ML-r²SCAN with HSE06 band edges gives the NbGa₃/Si(110) interface (remark: this method failed a lab check) a Φ_Bn of 0.48 eV.

ML-r²SCAN with HSE06 band edges predicts that the WB₂/AlGaN₂(101̄0) interface (remark: this method failed a lab check) has a Φ_Bn of 1.45 eV.

ML-r²SCAN with HSE06 band edges gives the Sc₃Si₅/GaN(101̄0) interface (remark: this method failed a lab check) a Φ_Bn of 0.64 eV.

ML-r²SCAN with HSE06 band edges predicts that the Pt₃Ga/AlN(101̄0) interface (remark: this method failed a lab check) has a Φ_Bn of 3.15 eV.